# Learned estimates of DFT results for possibly hypothetical materials

Zr4ZnGa3 (Pmm2) by ML-r²SCAN => bulk modulus 119 GPa
Sr2Ba3O5 (Cmmm), O migration by the vacancy mechanism, charge: -2, path: the easiest by ML-r2SCAN on a learned potential's paths => migration barrier Em 0.8 eV